- (111)-oriented CdSe4Y2 surface (Fd-3m), from the bulk band edges: ML-DFT (r2SCAN) valence band maximum below the vacuum level 4.9 eV